Estimates, from a fitted model

We note that Fd-3m Ho2ZnSe4 has an ML-estimated elastic constant c11 of 92 GPa.